Rough figures, taken from calculations and perturbed at random

With approximate DFT-HSE06, we obtain for the N–N complex (N_C–N_C) in 4H-silicon carbide a binding energy (positive if they attract) (between neutral defects) of 0.79 eV.

With approximate DFT-HSE06, we obtain for S on As's site next to a vacancy of As in zinc-blende GaAs (space group F-43m) (remark: the host may rearrange around S_As–v_As(0); S_As–v_As can rearrange into a lower defect; v_As can rearrange into a lower defect) a binding energy (positive if they attract) (between neutral defects) of 1.34 eV.

With approximate DFT-HSE06, we obtain for the N–vacancy complex (N_Te–V_Zn) in ZnTe (zinc telluride) (space group F-43m) (remark: N_Te–v_Zn can rearrange into a lower defect) a transition level above valence band (0/-1) of -0.04 eV.

Calculations on In migration by the interstitial mechanism in AlN (space group P63mc) (wurtzite, charge +1) with approximate DFT-r2SCAN (remark: r2SCAN's barrier changed by +0.47 eV from the smaller supercell to the larger, so it may not be converged in the cell's size) yield a migration barrier (within the (0 0 1) plane) of 0.94 eV.